amorphous silicon aluminum oxynitride (Si0.62Al0.38O1.228N0.388) | ML-r²SCAN with HSE06's shift (remark: a learned potential made the glass; this method failed a lab check) | estimated optical band gap (Tauc) 5.7 eV
a-TeTiOx (Te:Ti = 89:11) | ML-r²SCAN with HSE06's shift (remark: a learned potential made the glass; this method failed a lab check) | estimated optical band gap (Tauc) 3.5 eV